ML estimates for possibly hypothetical materials (not simulated directly).

When Ba3Zr4Ti4GeO21 (P21/m) is calculated with ML-r2SCAN+U, the B/G ratio is 2.04. When copper gold aluminum sulfide (Cu<sub>2</sub>AuAlS<sub>4</sub>) (I-42m) is calculated with ML-r2SCAN meta-GGA, the B/G ratio is 5.31.